Machine-learning estimates for materials that may not exist

Q: What does ML-r²SCAN give for lutetium oxysulphide (Lu₂O₂S) (P-3m1)?
A: The static relative permittivity is 13.

Task: estimate the ML-r²SCAN result for Ba₈Ti₃Zr₅O₂₄ (Pm-3m).
Answer: static relative permittivity 107

Task: estimate the ML-r²SCAN result for Tl₃Sc(PO₄)₂ (R3m).
Answer: static relative permittivity 26

Task: estimate the ML-r²SCAN result for BaSr₂MgSi₂O₈ (P-3).
Answer: static relative permittivity 13

Task: estimate the ML-r2SCAN+U, with HSE06's ε∞ result for TiVCoO₆ (P-1).
Answer: static relative permittivity 34

Task: estimate the ML-r²SCAN result for NaLa₄Ag₃W₈O₃₂ (Imm2).
Answer: static relative permittivity 18

Task: estimate the ML-r2SCAN and r2SCAN+rVV10 result for CdSb₂S₄ (C2/m).
Answer: static relative permittivity 26

Q: What does ML-HSEsol give for Nd₃DyS₆ (Cmc2₁)?
A: The static relative permittivity is 14.

Q: What does ML-r²SCAN give for ZnGeAsP (Cc)?
A: The static relative permittivity is 13.

Task: estimate the ML-r2SCAN and r2SCAN+rVV10 result for H₈C₇SN (Aem2).
Answer: static relative permittivity 3.7

Task: estimate the ML-r2SCAN and r2SCAN+rVV10 result for K4Sc3Zn4NiTe12 (Cm).
Answer: static relative permittivity 15

Q: What does ML-r2SCAN and r2SCAN+rVV10 give for C₁₀H₁₄Br₂Ru (P-1)?
A: The static relative permittivity is 4.1.